Learned estimates of DFT results for real and hypothetical materials (not calculations).

Nb5AlC2 in #71, (1 0 5) surface
functional: ML-r²SCAN
E_ads(H) from r2SCAN: -1.26 eV